ML estimates for known or invented materials (not calculations):

Formula, Symmetry, Theory, Estimated bandgap [eV]
CsRbAc6Hf4N12, P2/m, ML-r2SCAN, 0.76